Formula	Symmetry	Case	Functional	Defect formation enthalpy ΔHf [eV]
NaSr3RuO6 (sodium strontium ruthenium oxide)	R-3c	V_O^{×} defect, under oxygen-rich conditions	ML-r2SCAN+U	4.41
In3AsTeS2	Cm	V_In^{×} defect, under indium-rich conditions	ML-r2SCAN+rVV10	2.88